Estimates for ideal, clean interfaces

ML-r2SCAN+rVV10 run on P6/mmm ThNi2(10-11) on P63/mmc ZrNi3(10-10) finished: ideal work of separation = 3.7 J/m^2
ML-r2SCAN+rVV10 run on TbHg(111)/InBr(110) stack (remark: this method failed a lab check: work of separation) finished: ideal work of separation = 2.2 J/m^2